1. Ti4PdAg(001) surface (No. 123): ML-PBEsol work function 4.18 eV